Within ML-r2SCAN, SrNiRuP$_2$ (I$\bar{4}$m2) is found to have a mean interband ε2 from 800 to 2500 nm of 23.1.